At the ML-r²SCAN level, a (201) slab of AgBi2IrO8 [Cmmm] shows a surface energy of 0.56 J/m2.
At the ML-r²SCAN with HSE06's shift level, glassy 64.1ZrO2–27.2TiO2–8.7Nb2O5 (mol%) (remark: a learned potential made the glass; this method failed a lab check) shows a predicted Tauc gap of 4.29 eV.